Output of a DFT surrogate for possibly hypothetical materials (not first-principles results):

ML-HSE06 with spin–orbit coupling run on interface of Zn0.25Cd0.3125Mg0.4375S with In0.1875Ga0.8125As0.5625P0.4375, (110) orientation, at the in-plane lattice constant of GaAs (remark: this method failed a lab check) finished: valence-band edge of Zn0.25Cd0.3125Mg0.4375S above that of In0.1875Ga0.8125As0.5625P0.4375 = -1.78 eV
ML-r2SCAN run on Ru8CuAl intermetallic in P2/m finished: estimated E_gap = 0.00 eV
ML-r2SCAN+rVV10 run on K2NiCdF6 (potassium nickel cadmium fluoride) in P2_1/c, (100) surface finished: VBM depth below vacuum = 6.54 eV
ML-r2SCAN with HSE06 band edges run on ordered Sn0.75Ge0.25O2 in Immm, substitutional F on the O site (FO) (remark: further charges may be stable) finished: (+/0) charge transition level above the VBM = 2.83 eV